ML-DFT (r2SCAN) predicts that TiSi2 on a diamond(111) substrate has an interfacial energy σ of 2.93 J/m².

ML-HSEsol predicts that Y3GaS6 (space group Cmc21) has a high-frequency dielectric constant ε_∞ of 5.71.

ML-r2SCAN+rVV10 predicts that C16H22O14V4Y2 (space group P-3m1) has a valence-band hole effective mass of 8.6 m_e.

ML-r2SCAN+rVV10 with HSE06 band edges predicts that a P-6m2 WN(10-10) contact to R-3c InF3(0001) (remark: this method failed a lab check) has an n-SBH of 0.96 eV.

ML-r2SCAN+rVV10 predicts that Na4SeS3 (space group Pm) has a K_0 of 28.9 GPa.

ML-r2SCAN+rVV10 with HSE06 band edges gives monolayer GaS on Nb(110) (remark: this method failed a lab check) an n-SBH of 1.51 eV.

ML-r2SCAN+rVV10 predicts that a neutral Zn vacancy in InP4Zn3 (space group I-42m) (Zn-rich) has a formation enthalpy of 2.32 eV.

ML-DFT (r2SCAN) predicts that Sr2Pd4GeSi3 (space group P-4m2) has a predicted band gap of 0.00 eV.

ML-GW (G0W0 from HSE06) gives BeSe8Si3TeZn7 (space group P6_3) a predicted band gap of 2.60 eV.

ML-DFT (r2SCAN) gives potassium in titanium at 450 K a Gibbs energy of GB segregation of -0.56 eV.

ML-r2SCAN+rVV10 with HSE06 band edges gives a Zn(0001) contact to monolayer PdS2 (remark: this method failed a lab check) an n-SBH of 0.49 eV.

ML-DFT (r2SCAN) gives B2MnOs2 (space group P-3m1) a predicted band gap of 0.00 eV.

ML-DFT (r2SCAN) gives C4CoSc3 (space group Immm) a K_0 of 184 GPa.

ML-DFT (r2SCAN) gives Ti3W13 (space group R-3m) a shear modulus μ of 119 GPa.

ML-r2SCAN+rVV10 gives Cs3RbSi2Tl2 (space group C2) a predicted band gap of 0.51 eV.

ML-r2SCAN+rVV10 predicts that RbLu5O6(OH)4·2H2O (space group Aea2) has a valence-band hole effective mass of 3.6 m_e.

ML-r2SCAN+rVV10 gives AlBi3S6 (space group Cmc2_1) a valence-band hole effective mass of 1.43 m_e.

ML-DFT (r2SCAN) predicts that a-SiO2/a-HfO2 (oxide layer: 75% Ga + 25% Pr) (remark: a learned potential made the glass; this method failed a lab check; the HfO2 is largely crystalline) has a threshold-voltage change (ΔV_TH) of -0.135 V.

ML-DFT (r2SCAN) gives the Al–Nb exchange defect in Al3Nb4 (space group P6/mmm) (charge: 0) a swap energy ΔE_swap for two nearby atoms of 1.60 eV.

ML-DFT (r2SCAN) gives (Ta2O5)0.639(ZrO2)0.213(HfO2)0.148 glass (remark: a learned potential made the glass) an ε_s of 19.3.

ML-r2SCAN+rVV10 gives Sn-ended 211 MAX-structured Ti2SnC(0001) with a Pd(001) overlayer (remark: this method failed a lab check) a reversible work per unit area to separate the interface into two free surfaces of 3.75 J/m².

ML-DFT (r2SCAN) predicts that AlMn2Ru4Zn (space group R-3m) has a bare plasma frequency ω_pl of 3.21 eV.

ML-r2SCAN with HSE06 band edges predicts that NbAu2 on a GaAs(110) substrate (remark: this method failed a lab check) has an n-SBH of 0.67 eV.

ML-DFT (r2SCAN) predicts that the NiV3(120) surface (space group P4_2/n) has a vacuum work function of 4.11 eV.